Estimates for ideal, clean interfaces

We ran surrogate r²SCAN+rVV10 on hexagonal perovskite Ba₅Ta₄O₁₅(0001) with a TaN(10-11) (P-6m2) overlayer (remark: this method failed a lab check: work of separation) and found that its interfacial work of separation is 1.4 J/m^2.
When Ag(001)/ScPO₄(100) (zircon structure) is calculated with surrogate r²SCAN+rVV10 (remark: this method failed a lab check: a work of adhesion's change between two substrates), the interfacial work of separation is 0.59 J/m^2.
We ran surrogate r²SCAN+rVV10 on Ca(111)/La₂SiO₅(−101) (X1 oxyorthosilicate structure) (remark: this method failed a lab check: a work of adhesion's change between two substrates) and found that its interfacial work of separation is 1.01 J/m^2.
We ran surrogate r²SCAN+rVV10 on cubic SrTe(100) with a cubic RbCl(100) overlayer and found that its interfacial work of separation is 0.53 J/m^2.
When cubic ThN(100) with a rhombohedral Bi₃Se₄(0001) overlayer is calculated with surrogate r²SCAN+rVV10, the interfacial work of separation is 1.87 J/m^2.
When Au(111)/C-ended Ti₃AlC(111) (antiperovskite structure) is calculated with surrogate r²SCAN+rVV10 (remark: this method has passed no lab check, and failed one on pairs that react), the interfacial work of separation is 2.55 J/m^2.
When cubic ScAs(100) with a cubic ZrRu(110) overlayer is calculated with surrogate r²SCAN+rVV10, the interfacial work of separation is 2.41 J/m^2.
When orthorhombic Pt₂Ge₃(100) with a hexagonal Ho(0001) overlayer is calculated with surrogate r²SCAN+rVV10, the interfacial work of separation is 4.1 J/m^2.
We ran surrogate r²SCAN+rVV10 on Ruddlesden-Popper Ba₂ZrS₄(001) with a TiSi₂(001) (Cmcm) overlayer (remark: this method failed a lab check: work of separation) and found that its interfacial work of separation is 0.77 J/m^2.
When tetragonal Nb₃Si₂(100) with a rutile IrO₂(110) overlayer is calculated with surrogate r²SCAN+rVV10, the interfacial work of separation is 4.41 J/m^2.
We ran surrogate r²SCAN+rVV10 on I41/amd MoB(001) on F-43m BeSe(100) (remark: this method failed a lab check: work of separation) and found that its interfacial work of separation is 1.3 J/m^2.
When cubic NiAl(110) with a hexagonal Zr₃Al₃C₅(0001) overlayer is calculated with surrogate r²SCAN+rVV10, the interfacial work of separation is 2.98 J/m^2.